## KTeCN in Pnma
ML-r2SCAN+rVV10 results
density-of-states mass md* for holes: 2.36 mₑ